ML estimates for known or invented materials:

formula & space group & case & theory & remark & result \\
\hline
Ag & Fm-3m & dilute S solute & ML-r²SCAN & - & heat of solution from its element 0.40 eV \\
KLa2VSeO2F6 & Pccm & V on K's site, in the growth that favours it most & ML-r2SCAN with HSE06 band edges & further charges may be stable & formation energy with Fermi level in mid gap 2.00 eV \\
amorphous Ca0.6Zr0.4O1.4 on 4H-SiC & - & - & ML-r2SCAN with hybrid band edges & a learned potential made the glass; this method failed a lab check & electron barrier 0.00 eV \\
La13TaTiIn3Ir2Pt6 & P21/m & - & ML-r2SCAN, from the Fermi surface & - & mean plasma frequency 1.89 eV \\
KHSe$_{4}$ & P$\bar{1}$ & - & ML-r2SCAN+rVV10 & - & hole mass 1.27 m_e \\
KNaGeSbF9 & Fm-3m & (100) surface & ML-r²SCAN & - & ionization potential 7.33 eV \\
CaB$_{2}$C$_{6}$ & P6/mmm & - & ML-PBEsol+SOC & - & resistivity at 300 K 13.9 μΩ cm \\
TaNi2Ga on N-terminated diamond(111) & - & - & ML-r2SCAN with HSE06 band edges & this method failed a lab check & electron barrier 0.74 eV \\